ML estimates.

Ba3Sn3N4 (space group P2/m), (10-1) surface
functional: ML-r²SCAN
isotropic surface stress f (tensile positive): 0.37 N/m

C7H9Cl4Ba2AgO (space group P-1), (1-20) surface
functional: ML-r²SCAN+rVV10
isotropic surface stress f (tensile positive): 0.19 N/m

Ra3Ir(ON)3 (space group P63/m), (10-10) surface
functional: ML-r²SCAN
isotropic surface stress f (tensile positive): 0.65 N/m

CsLuS2 (space group R-3m), (0001) surface
functional: ML-r²SCAN
isotropic surface stress f (tensile positive): 0.25 N/m

MnCuZnP2 (space group C2/m), (010) surface
functional: ML-r²SCAN+rVV10
isotropic surface stress f (tensile positive): 0.69 N/m

LuZr2As3 (space group P-3m1), (11-20) surface
functional: ML-r²SCAN
isotropic surface stress f (tensile positive): 1.51 N/m

Bi3SbSe7 (space group P-1), (001) surface
functional: ML-r²SCAN+rVV10
isotropic surface stress f (tensile positive): 0.11 N/m

TbAu2Si2 (space group I4/mmm), (001) surface
functional: ML-r²SCAN
isotropic surface stress f (tensile positive): 0.73 N/m

LaGaO3 (space group Pnma), (100) surface
functional: ML-r²SCAN
isotropic surface stress f (tensile positive): 1.30 N/m

wurtz-stannite Cu2MnSiSe4, (110) surface
functional: ML-r²SCAN
isotropic surface stress f (tensile positive): -0.21 N/m

TaSe2 (tantalum diselenide) (space group C2/m), (101) surface
functional: ML-r²SCAN+rVV10
isotropic surface stress f (tensile positive): 0.38 N/m

In2Ga4As3P3 (space group R3m), (11-20) surface
functional: ML-r²SCAN+rVV10
isotropic surface stress f (tensile positive): 0.66 N/m

Gd3SmO6 (space group R-3), (21-34) surface
functional: ML-r²SCAN
isotropic surface stress f (tensile positive): 0.20 N/m

β-zinc molybdate, (110) surface
functional: ML-r²SCAN
isotropic surface stress f (tensile positive): 1.04 N/m

AgAlO2 (space group P63/mmc), (10-11) surface
functional: ML-r²SCAN
isotropic surface stress f (tensile positive): 0.29 N/m

Nb6InSi (space group Pm-3), (312) surface
functional: ML-r²SCAN
isotropic surface stress f (tensile positive): 1.99 N/m

BaNiPtO4 (space group Imma), (110) surface
functional: ML-r²SCAN+U
isotropic surface stress f (tensile positive): 1.16 N/m

RbCrNi10BrO12 (space group P312), (11-23) surface
functional: ML-r²SCAN
isotropic surface stress f (tensile positive): 1.43 N/m

AgIr(SO4)2 (space group C2/m), (10-1) surface
functional: ML-r²SCAN
isotropic surface stress f (tensile positive): 0.88 N/m

Gd7S6I9 (space group P2/c), (100) surface
functional: ML-r²SCAN+rVV10
isotropic surface stress f (tensile positive): 0.14 N/m

Ga3TiN4 (space group Pm-3m), (110) surface
functional: ML-r²SCAN
isotropic surface stress f (tensile positive): 2.68 N/m

La2Ta5Si2Mo3C7 (space group P-6), (0001) surface
functional: ML-r²SCAN
isotropic surface stress f (tensile positive): 1.44 N/m

HfZrGe2 (space group R-3m), (10-11) surface
functional: ML-r²SCAN
isotropic surface stress f (tensile positive): 0.39 N/m

Sr2Mn2ZrO8 (space group C2/m), (101) surface
functional: ML-r²SCAN+U
isotropic surface stress f (tensile positive): 0.75 N/m